A fitted model's guesses for possibly hypothetical materials:

We ran ML-r²SCAN on Y4PdZn2Al [R-3m] and found that its interband contribution to ε_2 at 3 eV is 12.0.

When Ca8Mg6ZnB3 [C2/m] is calculated with ML-r²SCAN, the interband contribution to ε_2 at 3 eV is 4.63.

When ordered PdGa0.5Al0.5 [P21] is calculated with ML-r²SCAN, the interband contribution to ε_2 at 3 eV is 13.9.

When LaNiScP [P4/nmm] is calculated with ML-r²SCAN, the interband contribution to ε_2 at 3 eV is 11.2.

When Nb4Co4Si7 [I4/mmm] is calculated with ML-r²SCAN, the interband contribution to ε_2 at 3 eV is 14.7.

When Mg3NiSb [Cm] is calculated with ML-r²SCAN+rVV10, the interband contribution to ε_2 at 3 eV is 17.2.

We ran ML-r²SCAN on Ba3YZn2 [P4/mmm] and found that its interband contribution to ε_2 at 3 eV is 5.57.

When Zr5Sn3O [P2] is calculated with ML-r²SCAN, the interband contribution to ε_2 at 3 eV is 13.8.

When MnTi2Zr [Immm] is calculated with ML-r²SCAN, the interband contribution to ε_2 at 3 eV is 20.0.

We ran ML-r²SCAN on Mg2TlNi3S5 [P-3m1] and found that its interband contribution to ε_2 at 3 eV is 5.77.

When Ba4Ho4Si3Sn [I4/mmm] is calculated with ML-r²SCAN, the interband contribution to ε_2 at 3 eV is 11.3.

We ran ML-r²SCAN on Mn2Ir [P3m1] and found that its interband contribution to ε_2 at 3 eV is 23.8.

When Th12Ti6PN19 [Cmcm] is calculated with ML-r²SCAN, the interband contribution to ε_2 at 3 eV is 5.89.

When ordered Mg0.5Zn0.5Si [P4/mmm] is calculated with ML-r²SCAN, the interband contribution to ε_2 at 3 eV is 15.8.

When YErZrTi2 [I4/mmm] is calculated with ML-r²SCAN, the interband contribution to ε_2 at 3 eV is 12.9.

When BaSr3La2Si6Pt8 [P-4m2] is calculated with ML-r²SCAN, the interband contribution to ε_2 at 3 eV is 8.8.